Estimates from a network trained on simulations for real and hypothetical materials (not simulated directly).

Task: estimate the ML-r2SCAN result for CoInPt$_{2}$ (001) [Cmcm, #63].
Answer: work function φ 4.71 eV